Machine-learning estimates, not calculations

Q: What does ML-predicted r2SCAN+rVV10 give for rhombohedral Bi2Te2Se (0001) deposited on monoclinic hafnium triselenide (10-1)?
A: The interfacial work of separation is 0.3 J/m^2.

Q: What does ML-predicted r2SCAN+rVV10 give for hexagonal ruthenium (10-10) deposited on tetragonal TiAlN2 (001) [rock salt (100)]?
A: The interfacial work of separation is 3.9 J/m^2.

Task: estimate the ML-predicted r2SCAN+rVV10 result for R-3m NaScO2(10-14) on Fm-3m MgO(100).
Answer: interfacial work of separation 0.7 J/m^2

Task: estimate the ML-predicted r2SCAN+rVV10 result for tetragonal Nb21S8 (110) deposited on cubic copper(I) chloride (110) (remark: this method failed a lab check: work of separation).
Answer: interfacial work of separation 2.5 J/m^2

Task: estimate the ML-predicted r2SCAN+rVV10 result for tetragonal silver gallium sulfide (101) deposited on orthorhombic lanthanum yttrium oxide (001).
Answer: interfacial work of separation 1.4 J/m^2

Task: estimate the ML-predicted r2SCAN+rVV10 result for cubic nickel monoaluminide (110) deposited on rhombohedral RbLuSe2 (11-20) (remark: this method failed a lab check: work of separation).
Answer: interfacial work of separation 0.7 J/m^2

Task: estimate the ML-predicted r2SCAN+rVV10 result for hexagonal scandium diboride (0001) deposited on cubic TaIr3 (111).
Answer: interfacial work of separation 6 J/m^2

Q: What does ML-predicted r2SCAN+rVV10 give for cubic HoHg (110) deposited on monoclinic lutetium niobate (010) (remark: this method failed a lab check: work of separation)?
A: The interfacial work of separation is 1.4 J/m^2.

Q: What does ML-predicted r2SCAN+rVV10 give for P6/mmm YGa2(0001) on P6222 TaGe2(0001)?
A: The interfacial work of separation is 2.8 J/m^2.

Q: What does ML-predicted r2SCAN+rVV10 give for tetragonal molybdenum monoboride (001) deposited on cubic boron phosphide (100) (remark: this method failed a lab check: work of separation)?
A: The interfacial work of separation is 4.5 J/m^2.

Q: What does ML-predicted r2SCAN+rVV10 give for cubic potassium selenide (110) deposited on cubic rubidium telluride (111)?
A: The interfacial work of separation is 0.3 J/m^2.

Task: estimate the ML-predicted r2SCAN+rVV10 result for cubic potassium iodide (110) deposited on tetragonal calcium tungstate (112).
Answer: interfacial work of separation 0.4 J/m^2